Rough figures, taken from calculations and perturbed at random

crystal & space group & case & theory & remark & result \\
\hline
alpha-quartz SiO2 & P3221 & 1NN complex of one Sn atom in place of a host Si atom with substitutional Al on the Si site & approximate HSE06 & - & thermodynamic +1/0 level above the valence band -0.06 eV \\
zinc-blende InP & - & P on the In sublattice directly beside a single C atom replacing P & approximate HSE06 & - & ε(+1/0) above the valence band maximum 0.98 eV \\
baddeleyite-type HfO2 & - & nearest-neighbour configuration of the Mg_Hf substitutional defect and the O vacancy & approximate HSE06 & at or just beyond a band edge in HSE06 & -2/-3 ionization level above the VBM 5.47 eV \\
tungstenite (WS2) & P63/mmc & nearest-neighbour pair of the Re-on-W substitution and O on the S sublattice & approximate HSE06 & at or just beyond a band edge in HSE06 & 0/-1 level relative to the VBM 1.45 eV \\
α-Al2O3 & - & Hf_Al substitution beside F in place of one O atom & approximate HSE06 & - & ε(+2/+1) − E_V 6.41 eV \\
bixbyite In2O3 & - & complex of a Zn atom occupying an In site and Zr substituting for In & approximate HSE06 & - & +1/0 thermodynamic level (from VBM) 0.29 eV \\
MgO & Fm-3m & one Ti atom in place of a host Mg atom paired with F substituting for O at nearest-neighbour distance & approximate HSE06 & - & thermodynamic +3/+2 level above the valence band 2.69 eV \\
wurtzite AlN & P63mc & complex of Hf replacing an Al atom and substitutional O on the N sublattice & approximate HSE06 & - & location of ε(0/-1) above the valence band edge 5.26 eV \\
crystalline InGaZnO4, with Ga and Zn ordered in rows & - & vacancy left by a missing In atom next to Sn on the In sublattice & approximate HSE06 & Sn_In–v_In(+2) can rearrange into a lower defect; the host may rearrange around Sn_In–v_In(+2); a lower state of Sn_In–v_In(+2) may be missing; the host may rearrange around Sn_In–v_In(+1) & +2/+1 charge-state transition energy above the VBM 0.79 eV \\
α-BeO & - & V_O defect with a vacant Be site as its nearest neighbour & approximate HSE06 & v_Be–v_O(-4) is lower with its parts further apart; v_Be–v_O(-4) may not be converged & ε(-2/-4) − E_V 9.08 eV \\
bixbyite Y2O3 & - & one O atom in an interstitial position next to F occupying one O site & approximate HSE06 & F_O–O_i(-1) has rearranged away from the named sites; F_O–O_i(-2) has rearranged away from the named sites; at or just beyond a band edge in HSE06 & transition level above valence band (-1/-2) 6.14 eV \\
wurtzite GaN & - & interstitial Be as a nearest neighbour of the Mn_Ga substitutional defect & approximate HSE06 & - & +3/+2 ionization level above the VBM 0.01 eV \\